Estimated by a model fitted to DFT

## Pnma Cr3C2(001) on Fdd2 Ag2O3(010)
surrogate r²SCAN+rVV10 results
remark: this method failed a lab check: work of separation
work of separation (WoS): 7.6 J m⁻²

## I-4 Ti3Ge(101) on P6/mmm SrAg5(0001)
surrogate r²SCAN+rVV10 results
work of separation (WoS): 2.3 J m⁻²

## NdCd(111) on top of MoP(10-10)
surrogate r²SCAN+rVV10 results
work of separation (WoS): 2.4 J m⁻²

## NiAl(110) on top of Ti5Te4(110)
surrogate r²SCAN+rVV10 results
work of separation (WoS): 1.1 J m⁻²

## Gd3GaO6(110) on top of NaN3(01-12)
surrogate r²SCAN+rVV10 results
work of separation (WoS): 0.9 J m⁻²

## Au(111) on top of NbP(001)
surrogate r²SCAN+rVV10 results
work of separation (WoS): 3.5 J m⁻²

## Nb2Se(001) on top of Pt(100)
surrogate r²SCAN+rVV10 results
work of separation (WoS): 2.8 J m⁻²

## Fddd TiSi2(111) on P4/nmm BaHI(001)
surrogate r²SCAN+rVV10 results
remark: this method failed a lab check: work of separation
work of separation (WoS): 0.3 J m⁻²

## I4/mcm Ir3Si(110) on R-3m Bi(0001)
surrogate r²SCAN+rVV10 results
work of separation (WoS): 2.5 J m⁻²

## ScAl3(110) on top of NbIr(110)
surrogate r²SCAN+rVV10 results
work of separation (WoS): 4.1 J m⁻²

## Zr(0001) on top of Sr(0001)
surrogate r²SCAN+rVV10 results
work of separation (WoS): 1.8 J m⁻²

## Rb2S(111) on top of GaS(0001)
surrogate r²SCAN+rVV10 results
work of separation (WoS): 0.2 J m⁻²

## InS(100) on top of InGaP2(001) [zincblende (100)]
surrogate r²SCAN+rVV10 results
work of separation (WoS): 0.8 J m⁻²

## P42/mnm TiO2(110) on R-3m NaScO2(0001)
surrogate r²SCAN+rVV10 results
work of separation (WoS): 0.6 J m⁻²

## Ti2AlC(0001) on top of Nb(110)
surrogate r²SCAN+rVV10 results
work of separation (WoS): 4.5 J m⁻²

## CuPN2(110) on top of BiCuS2(001)
surrogate r²SCAN+rVV10 results
work of separation (WoS): 0.8 J m⁻²

## Pm-3m MgPd(100) on C2/m CoGe(110)
surrogate r²SCAN+rVV10 results
work of separation (WoS): 2.9 J m⁻²

## I-4 Ti3Ge(101) on P4/nmm InBi(102)
surrogate r²SCAN+rVV10 results
work of separation (WoS): 1.9 J m⁻²

## Pb(111) coating on PtSi(111) (MnP type)
surrogate r²SCAN+rVV10 results
remark: this method has passed no lab check, and failed one on pairs that react
interfacial cleavage energy: 1.5 J m⁻²

## Fm-3m NiSi2(111) on R-3m PtCoO2(0001)
surrogate r²SCAN+rVV10 results
work of separation (WoS): 5.5 J m⁻²

## Fe2B(101) on top of MnSb(10-10)
surrogate r²SCAN+rVV10 results
work of separation (WoS): 2.4 J m⁻²

## R-3m NiBr2(0001) on Fm-3m SnTe(100)
surrogate r²SCAN+rVV10 results
work of separation (WoS): 0.3 J m⁻²

## NiSi(111) on top of LaZn(100)
surrogate r²SCAN+rVV10 results
work of separation (WoS): 3.1 J m⁻²

## Sr2NBr(10-14) on top of TlBr(110)
surrogate r²SCAN+rVV10 results
work of separation (WoS): 0.7 J m⁻²